Estimated by a model fitted to DFT

crystal  functional  remark  work of separation [J/m²]
lithium antimonide (111) (Fm-3m) on Cs2Se3(110) (Cmc2_1)  estimated r2SCAN+rVV10  -  0.6
Pm-3m LaZn(110) on F-43m ZnTe(110)  estimated r2SCAN+rVV10  this method failed a lab check: work of separation  1.3
uranyl fluoride (0001) (R-3m) on cesium oxide (0001) (R-3m)  estimated r2SCAN+rVV10  -  0.8
KDyS2(10-14) (R-3m) on molybdenum diselenide (0001) (P6_3/mmc)  estimated r2SCAN+rVV10  -  0.3
P21/m Nb2Se3(10-1) on Pnnm CaCl2(010)  estimated r2SCAN+rVV10  this method failed a lab check: work of separation  0.2
Cmc21 BaMgF4(010) on I-42d CdSnP2(110)  estimated r2SCAN+rVV10  -  0.6
TmMg(110) (Pm-3m) on V3Ge(110) (Pm-3n)  estimated r2SCAN+rVV10  -  3.1
bismuth oxytelluride (103) (I4/mmm) on RbDyO2(10-14) (R-3m)  estimated r2SCAN+rVV10  -  0.8
palladium silicide (0001) (P-62m) on vanadium aluminum carbide (0001) (P6_3/mmc)  estimated r2SCAN+rVV10  -  4.1
interface between strontium(111) and ε-TaN-type tantalum nitride (10−11)  estimated r2SCAN+rVV10  this method has passed no lab check, and failed one on pairs that react  2
TmTl(110) (Pm-3m) on gallium phosphide (110) (F-43m)  estimated r2SCAN+rVV10  this method failed a lab check: work of separation  1.9
antimony(0001) (R-3m) on potassium hexachloroplatinate (111) (Fm-3m)  estimated r2SCAN+rVV10  this method failed a lab check: work of separation  0.3
Co2Al9(101) (P2_1/c) on NdMg2(111) (Fd-3m)  estimated r2SCAN+rVV10  -  2.7
P63/mmc WS2(0001) on 4H SiC(0001)B  estimated r2SCAN+rVV10  -  0.6
Nb4AlC3(0001) (P6_3/mmc) on lithium(100) (Im-3m)  estimated r2SCAN+rVV10  -  2
I4/mcm Nb5Ge3(110) on P63/mmc InSe(0001)  estimated r2SCAN+rVV10  this method failed a lab check: work of separation  1.8
niobium-tin(110) (Pm-3n) on iridium(111) (Fm-3m)  estimated r2SCAN+rVV10  -  5.5
Immm RbO(011) on Pnma BaCu2Se2(001)  estimated r2SCAN+rVV10  -  0.8
cobalt monogermanide (100) (C2/m) on rhodium(111) (Fm-3m)  estimated r2SCAN+rVV10  -  3.9
zinc fluoride (100) (P4_2/mnm) on NdRhO3(001) (Pnma)  estimated r2SCAN+rVV10  -  1.9
Fm-3m Xe(110) on Cmcm BaZnOS(110)  estimated r2SCAN+rVV10  -  0.2
vanadium aluminum carbide (0001) (P6_3/mmc) on TmIn3(110) (Pm-3m)  estimated r2SCAN+rVV10  -  3.1
P63mc AlN(10-10) on Pnnm OsP2(001)  estimated r2SCAN+rVV10  -  2.9
scandium diboride (10-11) (P6/mmm) on cadmium chloride (0001) (R-3m)  estimated r2SCAN+rVV10  this method failed a lab check: work of separation  0.4